Properties predicted by machine learning for possibly hypothetical materials (not calculations).

| crystal | space group | case | method | remark | result |
|---|---|---|---|---|---|
| rhombohedral barium bismuthate | No. 148 | point defect Cl_O, in the growth that favours it most | ML-r2SCAN with HSE06 band edges | further charges may be stable | formation energy with Fermi level in mid gap 2.4 eV |
| tetragonal Mg₄Zn₂Se₃S₃ | No. 115 | point defect Hᵢ | an ML model of the study of a defect (r2SCAN, against HSE06's band edges) | further charges may be stable | defect's formation energy in mid-gap, under the growth that favours it 1.8 eV |
| monoclinic NaLi₃Zr₂Si₆O₁₈ | No. 14 | point defect Ni_Zr, in the growth that favours it most | ML-r2SCAN with HSE06 band edges | further charges may be stable | formation energy with Fermi level in mid gap 0.8 eV |
| orthorhombic iridium(III) sulfide | No. 60 | point defect Hᵢ, in the growth that favours it most | ML-r2SCAN with HSE06 band edges | further charges may be stable | formation energy with Fermi level in mid gap 2.0 eV |
| monoclinic Si₂SeO₃ | No. 8 | point defect Va_O, in the growth that favours it most | ML-r2SCAN+rVV10 with HSE06 band edges | further charges may be stable | formation energy with Fermi level in mid gap 1.3 eV |
| tetragonal In₂AlFeSe₄ (indium aluminum iron selenide) | No. 82 | point defect Va_Se, in the growth that favours it most | ML-r2SCAN with HSE06 band edges | further charges may be stable | formation energy with Fermi level in mid gap 1.8 eV |
| monoclinic yttrium borate | No. 11 | point defect Va_O, in the growth that favours it most | ML-r2SCAN with HSE06 band edges | further charges may be stable | formation energy with Fermi level in mid gap 1.3 eV |
| monoclinic CdZn₇O₈ (cadmium zinc oxide) | No. 8 | point defect Va_O | an ML model of the study of a defect (r2SCAN, against HSE06's band edges) | further charges may be stable | defect's formation energy in mid-gap, under the growth that favours it 0.3 eV |
| Cd2GeP4 | Pnma | S on P's site, in the growth that favours it most | ML-r2SCAN with HSE06 band edges | further charges may be stable | formation energy with Fermi level in mid gap 0.8 eV |
| tetragonal Cu₂HgSiTe₄ | No. 121 | point defect Li_Hg, in the growth that favours it most | ML-r2SCAN+rVV10 with HSE06 band edges | further charges may be stable | formation energy with Fermi level in mid gap 0.0 eV |
| monoclinic SrSi₂O₅ | No. 15 | point defect N_O, in the growth that favours it most | ML-r2SCAN with HSE06 band edges | further charges may be stable | formation energy with Fermi level in mid gap 1.6 eV |
| MnIr2O6 | C2/c | interstitial Ir, in the growth that favours it most | ML-r2SCAN with HSE06 band edges | further charges may be stable | formation energy with Fermi level in mid gap 3.7 eV |